ML-DFT-r2SCAN gives the (11-20) surface of KSnIO6 (space group P312) a surface formation energy of 0.93 J m-2.
an ML model of the study of a defect (r2SCAN+rVV10, against HSE06's band edges) predicts that a bismuth dopant on a germanium site in Ge2SSe (space group Pmc21, no. 26) (remark: further charges may be stable) has a defect formation energy E_f (EF at midgap, most favorable chemical potentials) of 0.81 eV.